The following values are all machine-learning estimates of the named functional's results, rather than calculations or measurements. Some random noise has been added.

We report the ML-HSE06 hybrid DFT binding energy (neutral pair from neutral constituents, energy cost of separating the pair) for O on Si's site next to vanadium on Ge's site in zinc-blende SiGe (F-43m, an ordered alloy) as 2.6 eV.
Result for Ru on Ge's site next to interstitial Mn in diamond-cubic Ge (Fd-3m), ML-HSE06 hybrid DFT level, E_b for neutral pair from neutral constituents (positive = bound): about 1.6 eV.
ML-HSE06 hybrid DFT pairing energy for neutral pair from neutral constituents (positive means attraction) for S on Si's site next to interstitial Ni in diamond cubic Si (Fd-3m): 0.8 eV.
Evaluating the sequential binding energy (energy with which the preformed neutral cluster holds one further neutral interstitial) for an extra vanadium atom between lattice sites held at a monovacancy with two Sb substituted in its first shell in diamond-cubic Ge (Fd-3m) with ML-HSE06 hybrid DFT gives 2.14 eV.
ML-HSE06 hybrid DFT | La on Si's site next to Zr on Ge's site in zinc-blende SiGe (F-43m, an ordered alloy) | E$_{b}$ (neutral pair from neutral constituents, energy cost of separating the pair) | 2.9 eV
Method: ML-HSE06 hybrid DFT; property: trapping energy (energy released when the neutral cluster binds one more neutral interstitial); structure: an extra carbon atom between lattice sites trapped by a complex of one vacancy and two Mg on adjoining lattice sites in diamond-cubic Ge (Fd-3m); value: 3.57 eV.
Method: ML-HSE06 hybrid DFT; property: binding energy (positive if they attract) (between neutral defects); structure: a Zr–As defect pair (Zr(Ge)–As(Ge)) in zinc-blende Si₀.₅Ge₀.₅ (modeled as an ordered alloy); value: 0.7 eV.
Checked the ML-HSE06 hybrid DFT pairing energy for neutral pair from neutral constituents (energy cost of separating the pair) for Hf on Ge's site next to N on Si's site in zinc-blende SiGe (F-43m, an ordered alloy) and got 2.5 eV.
Estimated complex binding energy (neutral pair from neutral constituents, energy released on pairing) for F on Si's site next to interstitial Fe in zinc-blende SiGe (F-43m, an ordered alloy) (ML-HSE06 hybrid DFT): 2.2 eV.
